Estimated by a model fitted to DFT

When orthorhombic BaBr₂ (001) covered by cubic LaPt₂ (111) is calculated with ML-predicted r2SCAN+rVV10 (remark: this method failed a lab check: work of separation), the work of separation is 0.81 J/m².
When tetragonal AgYTe₂ (101) covered by orthorhombic Co₂Si (101) is calculated with ML-predicted r2SCAN+rVV10 (remark: this method failed a lab check: work of separation), the work of separation is 2.02 J/m².